Estimated by a model fitted to DFT

With ML-r2SCAN+rVV10, we obtain for a film of marcasite-type NiSb2(010) on orthorhombic AlInN2(100) [wurtzite (11-20)] (remark: this method failed a lab check: work of separation) a separation work of 1.1 J/m2.

Calculations on Pmmm KAuO2(001) on P-3m1 ThCu2P2(0001) with ML-r2SCAN+rVV10 yield a separation work of 0.4 J/m2.

Calculations on a film of hexagonal CuS(0001) on cubic Pd3Sn(111) with ML-r2SCAN+rVV10 yield a separation work of 1.7 J/m2.

With ML-r2SCAN+rVV10, we obtain for a film of cubic BaMoO3(100) on bcc Cs(100) a separation work of 0.5 J/m2.

Calculations on a film of cubic LaPt2(100) on CsCl-type TbMg(110) with ML-r2SCAN+rVV10 yield a separation work of 2.6 J/m2.

Calculations on a film of face-centered cubic Pd(100) on ζ-Fe2N-type W2C(010) with ML-r2SCAN+rVV10 yield a separation work of 4.7 J/m2.

Calculations on Pm-3m ZrRh3(110) on Pnma Sr3SiO(100) with ML-r2SCAN+rVV10 (remark: this method failed a lab check: work of separation) yield a separation work of 2.5 J/m2.

With ML-r2SCAN+rVV10, we obtain for a film of tetragonal TiAl(110) on orthorhombic FeAl3Si2(001) a separation work of 2.8 J/m2.

Calculations on P-4m2 Ga2AsP(100) [zincblende (110)] on F-43m InSb(100) with ML-r2SCAN+rVV10 yield a separation work of 0.7 J/m2.

Calculations on P63/mmc Ru(10-10) on P4/mmm SrNb4O6(001) with ML-r2SCAN+rVV10 yield a separation work of 2.5 J/m2.

With ML-r2SCAN+rVV10, we obtain for a film of CuAu-I-type MnPt(110) on hexagonal Zr5Si3(10-10) a separation work of 3.7 J/m2.

With ML-r2SCAN+rVV10, we obtain for a film of cubic SrHg(100) on cubic SrPd2(100) a separation work of 2 J/m2.

Calculations on I4/mmm Gd2BiO2(101) on Fm-3m K2O(111) with ML-r2SCAN+rVV10 (remark: this method failed a lab check: work of separation) yield a separation work of 1.3 J/m2.

Calculations on a film of cubic LaS(100) on hexagonal VB2(10-12) with ML-r2SCAN+rVV10 yield a separation work of 2.2 J/m2.

Calculations on Ni(111) in contact with Ta2O5(111) (B-type pentoxide type) with ML-r2SCAN+rVV10 (remark: this method failed a lab check: a work of adhesion's change between two substrates) yield an ideal work of separation (W_sep) of 1.2 J/m2.

With ML-r2SCAN+rVV10, we obtain for a film of cubic MgAg(110) on hexagonal Ta4AlC3(0001) a separation work of 3.1 J/m2.

With ML-r2SCAN+rVV10, we obtain for a film of Nowotny–Juza LiZnP(110) on tetragonal CuGaSe2(103) a separation work of 0.7 J/m2.

With ML-r2SCAN+rVV10, we obtain for a film of tetragonal ThOTe(001) on orthorhombic BaZnOS(001) a separation work of 0.4 J/m2.

With ML-r2SCAN+rVV10, we obtain for CoAl(110) on MgO(110) (rock salt structure) (remark: this method failed a lab check: a work of adhesion's change between two substrates) an ideal work of separation (W_sep) of 2.1 J/m2.

Calculations on a film of D019 Ti3Al(10-10) on orthorhombic PdGe(011) with ML-r2SCAN+rVV10 yield a separation work of 3 J/m2.

Calculations on Au(111) in contact with CaWO4(112) (scheelite type) with ML-r2SCAN+rVV10 (remark: this method failed a lab check: a work of adhesion's change between two substrates) yield an ideal work of separation (W_sep) of 0.5 J/m2.

Calculations on P42/mnm RuO2(110) on P-3m1 PtSe2(0001) with ML-r2SCAN+rVV10 yield a separation work of 0.6 J/m2.

With ML-r2SCAN+rVV10, we obtain for Fm-3m LuS(100) on Pnnm Zr2Se(100) a separation work of 1.4 J/m2.

Calculations on Fm-3m NbN(100) on F-43m TbNiSb(100) with ML-r2SCAN+rVV10 (remark: this method failed a lab check: work of separation) yield a separation work of 1.9 J/m2.